All results below come from a machine-learned surrogate that estimates what the named method would give; none is a calculation or measurement. Some random noise has been added.

[estimated HSE06] The binding energy (cost of moving the two defects far apart, all species neutral) for Re substituting for W and an extra Na atom between lattice sites side by side in bulk 2H-WS2 is about 1.1 eV.
When the nearest-neighbour pair of F substituting for O and an interstitial S atom in θ-Al2O3 is treated with estimated HSE06, the pair binding energy (neutral charge states, negative if unbound) is 3.2 eV.
Modelling hafnon, HfSiO4 containing C at a site normally held by Si and an extra Zn atom between lattice sites as nearest neighbours with estimated HSE06, one finds that the binding energy (separated minus paired, all defects neutral) is about 2.06 eV.
For one Sb atom in place of a host O atom immediately neighbouring Se occupying one O site in ZnO, estimated HSE06 gives the defect binding energy (pair and separate parts all uncharged, positive means bound) as 0.3 eV.
Within the estimated HSE06 approximation, the binding energy (drop in energy from two distant neutral defects to one neutral pair) for the 1NN complex of a single B interstitial with the Na-on-Cu substitution in cuprite Cu2O takes the value about 0.8 eV.
If estimated HSE06 is used for the Fe interstitial paired with Ta substituting for Si at nearest-neighbour distance in HfSiO4, the resulting binding energy (separated minus paired, all defects neutral) is 0.29 eV.
Next is one Br atom in place of a host O atom adjacent to a single Ca atom replacing Al in LaAlO3 (R-3c), where estimated HSE06 puts the association energy (energy released on pairing, with all species neutral) at 4.1 eV.
For the F_i defect and one Ta atom in place of a host B atom in adjacent positions in the BAs lattice, the estimated HSE06 complex binding energy (sum of the two neutral formation energies minus that of the neutral pair) is 3.11 eV.
At the estimated HSE06 level, the pair binding strength (energy by which the neutral pair lies below its separate neutral constituents) for the centre in InP (F-43m) resulting from the capture of an interstitial Ni atom by a vacancy on the In sublattice is 3.3 eV.
The pair binding energy (neutral charge states, negative if unbound) obtained with estimated HSE06 for an interstitial Mo atom immediately neighbouring the P-on-Ge substitution in rutile GeO2 is 1.77 eV.
When a complex of W at an interstitial site and P on the As sublattice at nearest-neighbour separation in InGaAs2 is treated with estimated HSE06, the defect-pair binding energy (all species neutral, positive for attraction) is 0.0 eV.
For the binding energy (energy released when two neutral defects form a neutral pair) of the nearest-neighbour configuration of the Si-on-Al substitution and Sb at a site normally held by As in zinc-blende AlAs, estimated HSE06 yields 0.9 eV.
The estimated HSE06 prediction for the pair binding energy (energy of the isolated neutral defects minus that of the neutral pair) of Na at an interstitial site paired with Cl substituting for O at nearest-neighbour distance in rutile GeO2 is 0.34 eV.
The estimated HSE06 functional places the pair binding energy (energy of the isolated neutral defects minus that of the neutral pair) for the first-neighbour pair formed by a single Sb atom replacing F and one vanadium atom in an interstitial position in CaF2 (Fm-3m) at 4.0 eV.
In the case of the first-neighbour pair formed by Ba occupying one Mo site and a single S interstitial in bulk 2H-MoS2, the pair binding strength (energy by which the neutral pair lies below its separate neutral constituents) from estimated HSE06 is 1.1 eV.
For Cd on the Al sublattice directly beside H at a site normally held by O in α-Al2O3, the binding energy (cost of moving the two defects far apart, all species neutral) at the estimated HSE06 level of theory is 2.55 eV.
